Output of a DFT surrogate for known or invented materials (not first-principles results).

tetragonal Mg<sub>30</sub>NbVO<sub>32</sub> in P4/mmm, #123 by ML-r2SCAN+U and HSE06 → elastic stiffness C33 305 GPa
triclinic Cs<sub>2</sub>KScF<sub>6</sub> in P-1, #2 by ML-r2SCAN → elastic stiffness C33 58 GPa
rhombohedral ScAu<sub>2</sub>Al<sub>2</sub>Ga<sub>2</sub> in R-3m, #166 by ML-r2SCAN → elastic stiffness C33 164 GPa
trigonal SrZr(AsO<sub>4</sub>)<sub>2</sub> in P-3, #147 by ML-r2SCAN → elastic stiffness C33 78 GPa
Sc3P2S in P-3m1 by ML-r2SCAN → elastic stiffness C33 179 GPa
monoclinic V<sub>2</sub>O<sub>4</sub>(OH) in C2/m, #12 by ML-r2SCAN+U → elastic stiffness C33 171 GPa
monoclinic Ba<sub>3</sub>Sr<sub>2</sub>As<sub>6</sub>SeS<sub>13</sub> in P2<sub>1</sub>/c, #14 by ML-r2SCAN+rVV10 → elastic stiffness C33 55 GPa
rhombohedral Y<sub>2</sub>MgCoO<sub>6</sub> in R-3, #148 by ML-r2SCAN+U → elastic stiffness C33 249 GPa
monoclinic Fe<sub>4</sub>NiAg<sub>6</sub>Sn<sub>3</sub> in C2/m, #12 by ML-r2SCAN → elastic stiffness C33 158 GPa
tetragonal Mn<sub>4</sub>Ni<sub>12</sub>As<sub>4</sub>Ir<sub>3</sub>Rh<sub>3</sub> in P-4m2, #115 by ML-r2SCAN → elastic stiffness C33 276 GPa
monoclinic BaAl<sub>2</sub>TeO<sub>6</sub> in C2/c, #15 by ML-r2SCAN → elastic stiffness C33 160 GPa
Ag8ZnAl4 in C2/m by ML-r2SCAN → elastic stiffness C33 163 GPa
tetragonal ZrCuGa<sub>2</sub> in P4/mmm, #123 by ML-r2SCAN → elastic stiffness C33 198 GPa
Hf2Mo2C3 in C2/m by ML-r2SCAN → elastic stiffness C33 435 GPa
Sn3TeS8 in R3m by ML-r2SCAN+rVV10 → elastic stiffness C33 40 GPa
orthorhombic Cs<sub>2</sub>Ba<sub>3</sub>ZnAg<sub>2</sub>F<sub>15</sub> in Pmn2<sub>1</sub>, #31 by ML-r2SCAN → elastic stiffness C33 63 GPa
Ba2RhPd3Bi4 in P-4m2 by ML-r2SCAN+rVV10 → elastic stiffness C33 105 GPa
tetragonal AgInZrTe<sub>2</sub>S in I-4, #82 by ML-r2SCAN → elastic stiffness C33 54 GPa
triclinic Y<sub>9</sub>Fe<sub>7</sub>Ni<sub>14</sub>C<sub>2</sub>S<sub>4</sub> in P1, #1 by ML-r2SCAN → elastic stiffness C33 188 GPa
BaScAgSe3 in Cmcm by ML-r2SCAN+rVV10 → elastic stiffness C33 102 GPa
Ba2PtIn6 in P-3m1 by ML-r2SCAN → elastic stiffness C33 69 GPa
hexagonal PtMg<sub>2</sub>Zn<sub>6</sub> in P6/mmm, #191 by ML-r2SCAN → elastic stiffness C33 130 GPa
Sr2ScZn8Pd3Pt2 in P1 by ML-r2SCAN → elastic stiffness C33 106 GPa
orthorhombic Y<sub>3</sub>Sc in Pmm2, #25 by ML-r2SCAN → elastic stiffness C33 90 GPa
tetragonal Hf<sub>2</sub>TiAlN in P4/mmm, #123 by ML-r2SCAN → elastic stiffness C33 299 GPa
monoclinic Ti<sub>5</sub>VGa<sub>2</sub>C in P2/m, #10 by ML-r2SCAN → elastic stiffness C33 242 GPa
monoclinic BaCa<sub>2</sub>RhO<sub>6</sub> in P2<sub>1</sub>/c, #14 by ML-r2SCAN → elastic stiffness C33 159 GPa
tetragonal V<sub>5</sub>Fe<sub>4</sub>Al in P4/mmm, #123 by ML-r2SCAN → elastic stiffness C33 218 GPa
trigonal LaFeSbO<sub>6</sub> in P-3, #147 by ML-r2SCAN+U → elastic stiffness C33 159 GPa
rhombohedral La<sub>3</sub>YIr<sub>2</sub> in R-3m, #166 by ML-r2SCAN → elastic stiffness C33 62 GPa
tetragonal LiSr<sub>4</sub>Ge<sub>4</sub>N<sub>8</sub>F in P4nc, #104 by ML-r2SCAN → elastic stiffness C33 190 GPa
monoclinic ScMg<sub>3</sub>Cu<sub>8</sub> in P2<sub>1</sub>/m, #11 by ML-r2SCAN → elastic stiffness C33 160 GPa